Properties predicted by machine learning for real and hypothetical materials

ML-r2SCAN run on La3Ni on a-Al2O3 (remark: a learned potential made the glass; this method failed a lab check) finished: effective work function of the metal on the dielectric = 3.39 eV
ML-r2SCAN run on TiAl on GaSb(001) finished: interfacial energy per unit area (γ_int) = 0.73 J m⁻²
ML-r2SCAN run on Li4Y3In3Rh3Au2 (P4/mmm) finished: estimated electronic band gap = 0.00 eV
ML-HSE06 run on CaSiO3 (calcium metasilicate) (R-3), (0001) face, from the bulk band edges finished: ionization potential (IP) = 4.28 eV
ML-r²SCAN+D4 run on As4Se3S3 (P31m), neutral S vacancy, S-rich finished: formation enthalpy = 1.19 eV
ML-r2SCAN run on CdSnN2 (R-3m) finished: static εr = 32.0
ML-r2SCAN run on B9C2N9 (R3m) finished: mh = 0.78 m₀
ML-r²SCAN with HSE06's shift run on Ge23In15S35Se27 glass (remark: a learned potential made the glass; this method failed a lab check) finished: estimated Tauc band gap = 1.70 eV
ML-r²SCAN+rVV10 run on AlN4O10 (P21/m) finished: estimated electronic band gap = 0.95 eV
ML-RPBE run on Zr4BN3 (R-3m), (01-18) face finished: C adsorption energy (RPBE) = 1.66 eV
ML-r2SCAN run on SrMgAl2 (Cmcm), (130) face finished: workfunction = 3.38 eV
ML-r²SCAN+rVV10 run on Mg(10-10)/single-layer PtTe2 finished: ideal work of separation (unrelaxed) = 0.76 J m⁻²
ML-r2SCAN run on Nb/InP(110) contact finished: interfacial energy per unit area (γ_int) = -0.68 J m⁻²
ML-r2SCAN run on K2Re3Se6 (C2/c), (001) face finished: E_surf = 0.23 J m⁻²
ML-r²SCAN+rVV10 run on Ni12Ge3Te2 (I4mm) finished: estimated electronic band gap = 0.00 eV
ML-r²SCAN+rVV10 run on amorphous In47Pb35B14Ga4 oxide (remark: a learned potential made the glass) finished: Young's modulus = 52.4 GPa
ML-r2SCAN run on Ti3Ga/GaAs(110) contact finished: interfacial energy per unit area (γ_int) = 0.28 J m⁻²
ML-r²SCAN and r²SCAN+rVV10 run on Sb2SeTe2 (C2/m) finished: static εr = 77
ML-r²SCAN+rVV10 with HSE06 band edges run on F-43m CuBr(110) on R-3m Sr2NBr(0001), fit 2 finished: band offset VBM(CuBr) − VBM(Sr2NBr) = 0.10 eV
ML-HSE06 run on FeAlF6 (R-3), (10-11) face, from the bulk band edges finished: ionization potential (IP) = 12.06 eV
ML-r²SCAN+rVV10 run on K2TiSb2P4S13 (P1), (101) surface finished: ionization potential (IP) = 5.36 eV
ML-r²SCANh run on KInO2 (P63/mmc) finished: electronic part of the relative permittivity (εel) = 3.45
ML-r²SCAN+U and HSE06 run on MgV2O6 (Pbca) finished: electronic part of the relative permittivity (εel) = 4.19
ML-GW (G0W0 from HSE06) run on BaSrCuGaO3S (P4/nmm) finished: estimated electronic band gap = 2.43 eV